Surrogate-model predictions (not first-principles results):

monolayer phosphorene on Co(10-10) was studied in ML-r2SCAN+rVV10 with HSE06 band edges (remark: this method failed a lab check), where its barrier height ΦBn equals 0.6 eV.